Machine-learning estimates, not calculations

ML-predicted HSE06 hybrid DFT predicts that the complex formed by a phosphorus-for-boron substitution and the chlorine interstitial in h-BN in #194 (remark: shallow levels aren't counted) has a (+/−) level relative to the valence band maximum of 4.17 eV.
ML-HSE06 hybrid DFT predicts that the complex formed by the chromium interstitial and the hydrogen interstitial in zinc-blende ZnSe (remark: shallow levels aren't counted) has a (+/0) level relative to the valence band maximum of 1.4 eV.
ML-predicted HSE06 hybrid DFT gives the complex formed by a lanthanum-for-aluminum substitution and a lithium-for-aluminum substitution in 2H-AlN (remark: shallow levels aren't counted) a (0/−) level relative to the valence band maximum of 1.41 eV.
surrogate HSE06 hybrid DFT predicts that the complex formed by a tungsten-for-aluminum substitution and the hydrogen interstitial in α-Al2O3 (remark: shallow levels aren't counted) has a (4+/3+) level relative to the valence band maximum of 2.02 eV.
ML-HSE06 hybrid DFT predicts that Ti on Mg's site next to interstitial Fe in MgO in Fm-3m (remark: shallow levels aren't counted) has a (3+/2+) level relative to the valence band maximum of 2.4 eV.
ML-HSE06 hybrid DFT gives interstitial Fe next to interstitial Ni in hexagonal La2O3 in P-3m1 (remark: shallow levels aren't counted) a (5+/4+) level relative to the valence band maximum of 1.21 eV.
surrogate HSE06 hybrid DFT gives the complex formed by a platinum-for-carbon substitution and a silicon antisite on the carbon site in 4H-SiC in #186 (remark: shallow levels aren't counted) a (2+/+) level relative to the valence band maximum of 0.93 eV.
ML-estimated HSE06 hybrid DFT predicts that the complex formed by an indium-for-zirconium substitution and a nitrogen-for-oxygen substitution in monoclinic ZrO2 (remark: shallow levels aren't counted) has a (6+/4+) level relative to the valence band maximum of 0.33 eV.
ML-estimated HSE06 hybrid DFT gives the complex formed by a lanthanum-for-silicon substitution and a titanium-for-silicon substitution in Si2N2O in #36 (remark: shallow levels aren't counted) a (2−/3−) level relative to the valence band maximum of 6.5 eV.
ML-predicted HSE06 hybrid DFT gives the complex formed by a zinc-for-titanium substitution and a zinc-for-titanium substitution in anatase TiO2 (remark: shallow levels aren't counted) a (0/2−) level relative to the valence band maximum of 1.32 eV.
ML-HSE06 hybrid DFT gives Se on O's site next to Ti on Hf's site in HfZrO4 in Pc (an ordered alloy) (remark: shallow levels aren't counted) a (−/2−) level relative to the valence band maximum of 4.99 eV.
ML-estimated HSE06 hybrid DFT gives the complex formed by a hafnium-for-indium substitution and the indium vacancy in ZB InP (remark: shallow levels aren't counted) a (+/0) level relative to the valence band maximum of 0.26 eV.
ML-HSE06 hybrid DFT gives the complex formed by a niobium-for-beryllium substitution and the oxygen self-interstitial in α-BeO (remark: shallow levels aren't counted) a (2−/3−) level relative to the valence band maximum of 8.18 eV.
ML-estimated HSE06 hybrid DFT predicts that As on Si's site next to Fe on Si's site in alpha-quartz SiO2 in P3221 (remark: shallow levels aren't counted) has a (0/2−) level relative to the valence band maximum of 5.34 eV.
estimated HSE06 hybrid DFT predicts that the complex formed by a lithium-for-tungsten substitution and the cobalt interstitial in 2H-WSe2 in #194 (remark: shallow levels aren't counted) has a (2−/3−) level relative to the valence band maximum of 1.42 eV.
ML-estimated HSE06 hybrid DFT gives B on Hf's site next to Nb on Hf's site in monoclinic HfO2 in P21/c (remark: shallow levels aren't counted) a (2−/3−) level relative to the valence band maximum of 5.32 eV.